NiTe₂ contact to GaS monolayer | ML-r2SCAN+rVV10 with HSE06 band edges (remark: this method failed a lab check) | electron barrier 1.0 eV
Al (110) contact to BiOBr monolayer | ML-r2SCAN+rVV10 with HSE06 band edges (remark: this method failed a lab check) | electron barrier -0.5 eV
NiAl (110) contact to arsenene monolayer | ML-r2SCAN+rVV10 with HSE06 band edges (remark: this method failed a lab check) | electron barrier 0.7 eV
monolayer Bi2Te3 on Td-WTe2 | ML-r2SCAN+rVV10 with HSE06 band edges (remark: this method failed a lab check) | electron barrier -0.3 eV
monolayer HfSe2 on Pt3Sn(111) | ML-r2SCAN+rVV10 with HSE06 band edges (remark: this method failed a lab check) | electron barrier 0.3 eV
Ir (111) contact to SnSe monolayer | ML-r2SCAN+rVV10 with HSE06 band edges (remark: this method failed a lab check) | electron barrier 0.8 eV
Cr (100) contact to WSe₂ monolayer | ML-r2SCAN+rVV10 with HSE06 band edges (remark: this method failed a lab check) | electron barrier 0.7 eV
Ni (100) contact to arsenene monolayer | ML-r2SCAN+rVV10 with HSE06 band edges (remark: this method failed a lab check) | electron barrier 0.9 eV